Values estimated by a neural network for possibly hypothetical materials

## CoErO3 perovskite, (010)-oriented surface
ML-r²SCAN+U results
average surface stress (fxx + fyy)/2 (positive in tension): -0.28 N/m

## Na2RhF5 in Cmcm, (001) surface
ML-r2SCAN meta-GGA results
average surface stress (fxx + fyy)/2 (positive in tension): 0.14 N/m

## Au2Ge in Pa-3, #205, (110)-oriented surface
ML-r2SCAN meta-GGA results
average surface stress (fxx + fyy)/2 (positive in tension): 0.89 N/m

## FeH8Mg2Yb in P-3m1, #164, (10-11)-oriented surface
ML-r2SCAN meta-GGA results
average surface stress (fxx + fyy)/2 (positive in tension): 0.69 N/m

## Sc4ZrN5 in I4/m, (110) surface
ML-r2SCAN meta-GGA results
average surface stress (fxx + fyy)/2 (positive in tension): 1.51 N/m

## Fe2Ni2W in C2/m, #12, (110)-oriented surface
ML-r2SCAN meta-GGA results
average surface stress (fxx + fyy)/2 (positive in tension): 2.20 N/m

## Ga4ITi2 in I4/mmm, #139, (100)-oriented surface
ML-r2SCAN meta-GGA results
average surface stress (fxx + fyy)/2 (positive in tension): 1.35 N/m

## GeNi3 in I4/mmm, #139, (101)-oriented surface
ML-r2SCAN meta-GGA results
average surface stress (fxx + fyy)/2 (positive in tension): 2.13 N/m

## Ge3Pd4SbSr2 in P-4m2, #115, (100)-oriented surface
ML-r2SCAN meta-GGA results
average surface stress (fxx + fyy)/2 (positive in tension): 1.11 N/m

## B2Ca2CdO6 in C2/m, #12, (40-3)-oriented surface
ML-r2SCAN meta-GGA results
average surface stress (fxx + fyy)/2 (positive in tension): 0.76 N/m

## Sc4TiN4 in I4/m, (101) surface
ML-r2SCAN meta-GGA results
average surface stress (fxx + fyy)/2 (positive in tension): 0.62 N/m

## ZnFeS2 in P21, (100) surface
ML-r2SCAN meta-GGA results
average surface stress (fxx + fyy)/2 (positive in tension): -0.03 N/m

## Sc2Zn in I4/mmm, (001) surface
ML-r2SCAN meta-GGA results
average surface stress (fxx + fyy)/2 (positive in tension): 1.04 N/m

## Li2SiS3 in P21/c, (100) surface
ML-r2SCAN meta-GGA results
average surface stress (fxx + fyy)/2 (positive in tension): 0.04 N/m

## Ba2GdO6Re in Fm-3m, #225, (100)-oriented surface
ML-r2SCAN meta-GGA results
average surface stress (fxx + fyy)/2 (positive in tension): 1.13 N/m

## YZn3 in Pnma, (001) surface
ML-r2SCAN meta-GGA results
average surface stress (fxx + fyy)/2 (positive in tension): 0.65 N/m